These calculated values have been blurred a little, so none is exact

* monoclinic HfO2, (W_Hf–Lu_Hf) defect complex: approximate HSE06 binding energy Eb ((Lu_Hf–W_Hf)^{×} from Lu_Hf′ + W_Hf^{•}, positive means attraction) 0.37 eV
* ZnS in F-43m, Ga migration by the vacancy mechanism, zinc-blende, on Zn's site, paired with a vacancy of Zn, charge -1: approximate r²SCAN energy barrier for three-dimensional migration 1.75 eV
* ZrSiO4 in I41/amd, (N_O–La_Zr) defect complex: approximate HSE06 binding energy Eb ((La_Zr–N_O)′′ from La_Zr′ + N_O′, positive means attraction) -1.1 eV
* zinc-blende CdTe in F-43m, diffusion of interstitial sulfur, net charge 0: approximate HSE06 (remark: The final single points moved r2SCAN's barrier by +0.14 eV, so it depends on the k-points, or on which electronic state a run finds) energy barrier for three-dimensional migration 0.99 eV
* hafnon (HfSiO4), (P_Si–Al_Si) defect complex: approximate HSE06 (remark: Al_Si–P_Si(-2) has rearranged away from the named sites; Al_Si–P_Si(-4) has rearranged away from the named sites; some electrons of Al_Si–P_Si(-4) may be the host's own) (−4/−2) thermodynamic transition level below the conduction band edge 0.89 eV
* diamond-cubic Ge in Fd-3m, (O_i–Sb_Ge) defect complex: approximate HSE06 binding energy Eb (Fermi energy at mid-gap, positive means attraction) -0.13 eV
* Si2N2O in Cmc21, (B_Si–Al_Si) defect complex: approximate HSE06 (−2/−1) thermodynamic transition level above the valence band edge 2.01 eV
* cubic BAs, (H_i–V_As) defect complex: approximate HSE06 (remark: v_As–H_i(0) can rearrange into a lower defect; v_As–H_i can rearrange into a lower defect; v_As(0) can rearrange into a lower defect) binding energy Eb ((V_As–H_i)^{×} from V_As^{×} + H_i^{×}, positive means attraction) 4.18 eV
* diamond cubic Si in Fd-3m, P on Si's site next to interstitial H: approximate HSE06 (0/+2) thermodynamic transition level above the valence band edge 0.21 eV
* zinc-blende AlAs in F-43m, (V_Al–Si_Al) defect complex: approximate HSE06 (remark: Si_Al–v_Al can rearrange into a lower defect) (−1/0) thermodynamic transition level below the conduction band edge 1.79 eV
* cubic Y2O3 in Ia-3, Zn_Y center: approximate HSE06 (remark: the host may rearrange around Zn_Y(+1)) (0/+1) thermodynamic transition level below the conduction band edge 5.25 eV
* β-Si3N4 in P63/m, C on Si's site next to a vacancy of Si: approximate HSE06 (remark: C_Si–v_Si(+2) can rearrange into a lower defect; the host may rearrange around C_Si–v_Si(+2); C_Si–v_Si(+1) can rearrange into a lower defect; the host may rearrange around C_Si–v_Si(+1); C_Si–v_Si can rearrange into a lower defect) (+1/+2) thermodynamic transition level above the valence band edge -0.09 eV
* rutile (TiO2), (F_O–Al_Ti) defect complex: approximate HSE06 (remark: sensitive to the host's soft mode) (0/+1) thermodynamic transition level above the valence band edge 0.04 eV
* h-BN in P63/mmc, (H_i–Mg_B) defect complex: approximate HSE06 binding energy Eb ((Mg_B–H_i)^{×} from Mg_B′ + H_i^{•}, positive means attraction) 3.58 eV
* zinc-blende InP in F-43m, Sn on In's site next to a vacancy of In: approximate HSE06 (remark: Sn_In–v_In(0) can rearrange into a lower defect; Sn_In–v_In can rearrange into a lower defect; v_In(0) can rearrange into a lower defect; the host may rearrange around v_In(0); v_In can rearrange into a lower defect) binding energy Eb (neutral pair from neutral constituents, positive means attraction) 1.01 eV
* GaSb-I, (V_Ga–Be_Ga) defect complex: approximate HSE06 binding energy Eb ((Be_Ga–V_Ga)′′′ from Be_Ga′ + V_Ga′′, positive means attraction) -0.26 eV